Values estimated by a neural network for known or invented materials (not first-principles results).

With ML-r2SCAN, we obtain for intermetallic Co4Ga in I4/m, no. 87 a L* value of 81.6.
With ML-r2SCAN, we obtain for intermetallic Mg3RhSr in Cmcm, no. 63 a L* value of 79.4.
With ML-r2SCAN, we obtain for intermetallic Tb3Ta11 in Immm, no. 71 a L* value of 77.4.
Calculations on intermetallic GdMnBi2 in P4/nmm, no. 129 with ML-r2SCAN yield a L* value of 75.8.
With ML-r2SCAN, we obtain for Ti3Fe2IrGa3 in P-62m a L* value of 78.0.
With ML-r2SCAN, we obtain for ordered Zr0.2Ti0.8Ge in P4/mmm, no. 123 a L* value of 75.5.
With ML-r2SCAN, we obtain for intermetallic V3Pd2Ru2 in Cmmm, no. 65 a L* value of 83.9.
Calculations on intermetallic La4PtZn3 in Pmm2, no. 25 with ML-r2SCAN yield a L* value of 81.8.